Values estimated by a neural network for possibly hypothetical materials (not calculations):

[ML-r2SCAN+rVV10] I4/mmm In(101) on I-43d Bi4Ge3O12(100), fit 2 (remark: this method failed a lab check): work of separation = 0.99 J/m²
[ML-r2SCAN+rVV10] RuP₂ (010) [Pnnm]/CoCr₂O₄ (100) [Fd3̄m] interface (remark: this method failed a lab check): work of separation = 2.05 J/m²
[ML-r2SCAN+rVV10] Sr₃As₄ (110) [Fdd2]/NaCl (100) [Fm3̄m] interface (remark: this method failed a lab check): work of separation = 0.36 J/m²
[ML-r2SCAN+rVV10] SnO₂ (100) [P4₂/mnm]/SrCaSi (100) [Pnma] interface (remark: this method failed a lab check): work of separation = 1.71 J/m²
[ML-r2SCAN+rVV10] Pd (100) [Fm3̄m]/K₂HgO₂ (110) [I4/mmm] interface, fit 2 (remark: this method failed a lab check): work of separation = 1.11 J/m²
[ML-r2SCAN+rVV10] Pd₄S (110) [P4̄2₁c]/SiC₂N₄ (110) [Pn3̄m] interface (remark: this method failed a lab check): work of separation = 0.90 J/m²
[ML-r2SCAN+rVV10] W (110) [Im3̄m]/TaB (010) [Cmcm] interface (remark: this method failed a lab check): work of separation = 6.05 J/m²
[ML-r2SCAN+rVV10] Cu₂CdSnTe₄ (101) [I4̄2m]/ScPt (111) [Pm3̄m] interface (remark: this method failed a lab check): work of separation = 1.88 J/m²
[ML-r2SCAN+rVV10] FeSe₂ (001) [Pnnm]/CdF₂ (110) [Fm3̄m] interface (remark: this method failed a lab check): work of separation = 0.84 J/m²
[ML-r2SCAN+rVV10] Ag₂BaS₂ (0001) [P3̄m1]/NaErS₂ (0001) [R3̄m] interface (remark: this method failed a lab check): work of separation = 0.94 J/m²
[ML-r2SCAN+rVV10] GeTe (100) [Fm3̄m]/Ba₂ZnSb₂ (010) [Ibam] interface, fit 2 (remark: this method failed a lab check): work of separation = 0.66 J/m²
[ML-r2SCAN+rVV10] CaPtO₃ (010) [Cmcm]/Sr₂TiO₄ (110) [I4/mmm] interface (remark: this method failed a lab check): work of separation = 1.62 J/m²
[ML-r2SCAN+rVV10] HoHg (110) [Pm3̄m]/Ni (110) [Fm3̄m] interface (remark: this method failed a lab check): work of separation = 3.62 J/m²
[ML-r2SCAN+rVV10] Cu₃Ge (001) [Pmmn]/CuInS₂ (110) [I4̄2d] interface (remark: this method failed a lab check): work of separation = 1.00 J/m²
[ML-r2SCAN+rVV10] YSi₂ (001) [I4₁/amd]/BN (0001) [P6₃/mmc] interface (remark: this method failed a lab check): work of separation = 0.32 J/m²
[ML-r2SCAN+rVV10] Ni₃Se₂ (101̄1) [R32]/Ta (110) [Im3̄m] interface, fit 3 (remark: this method failed a lab check): work of separation = 3.26 J/m²
[ML-r2SCAN+rVV10] VN (100) [Fm3̄m]/TaSi₂ (101̄0) [P6₄22] interface (remark: this method failed a lab check): work of separation = 2.41 J/m²
[ML-r2SCAN+rVV10] SrZrO₃ (100) [Pm3̄m]/ZnS (100) [F4̄3m] interface (remark: this method failed a lab check): work of separation = 1.31 J/m²
[ML-r2SCAN+rVV10] Fm-3m TiN(100) on R-3m YOF(0001) (remark: this method failed a lab check): work of separation = 0.53 J/m²
[ML-r2SCAN+rVV10] Ba₂OTe (001) [P4/nmm]/CuInSe₂ (110) [I4̄2d] interface (remark: this method failed a lab check): work of separation = 0.40 J/m²
[ML-r2SCAN+rVV10] W₂C (111) [Pbcn]/As₂Se₃ (010) [P2₁/c] interface (remark: this method failed a lab check): work of separation = 2.68 J/m²
[ML-r2SCAN+rVV10] GdAlO₃ (001) [Pnma]/Sb₂Se₃ (100) [Pnma] interface (remark: this method failed a lab check): work of separation = 0.53 J/m²
[ML-r2SCAN+rVV10] NiSi (111) [Pnma]/LaOF (001) [P4/nmm] interface, fit 2 (remark: this method failed a lab check): work of separation = 1.14 J/m²
[ML-r2SCAN+rVV10] P-1 HfZrO4(001) [baddeleyite (001)] on C2/m NbTe2(20-1) (remark: this method failed a lab check): work of separation = 0.41 J/m²
[ML-r2SCAN+rVV10] P4/mmm CoPt(001) on C2221 Y3TaO7(110) (remark: this method failed a lab check): work of separation = 1.80 J/m²
[ML-r2SCAN+rVV10] PtSi (100) [Pnma]/TbHg (100) [Pm3̄m] interface (remark: this method failed a lab check): work of separation = 3.81 J/m²
[ML-r2SCAN+rVV10] Fm-3m PbS(110) on P63/mcm Ta5N6(0001) (remark: this method failed a lab check): work of separation = 2.10 J/m²
[ML-r2SCAN+rVV10] Zr₃AlN (010) [Cmcm]/LaCuO₂ (011̄2) [R3̄m] interface (remark: this method failed a lab check): work of separation = 2.33 J/m²
[ML-r2SCAN+rVV10] I-42d CuAlSe2(101) on R-3m CsICl2(12-32) (remark: this method failed a lab check): work of separation = 0.52 J/m²
[ML-r2SCAN+rVV10] CoAl (110) [Pm3̄m]/KZnF₃ (110) [Pm3̄m] interface (remark: this method failed a lab check): work of separation = 0.94 J/m²
[ML-r2SCAN+rVV10] MgO (100) [Fm3̄m]/LaGaO₃ (110) [Pnma] interface (remark: this method failed a lab check): work of separation = 0.81 J/m²
[ML-r2SCAN+rVV10] NbAs (001) [I4₁md]/AlAsO₄ (0001) [P3₁21] interface (remark: this method failed a lab check): work of separation = 3.03 J/m²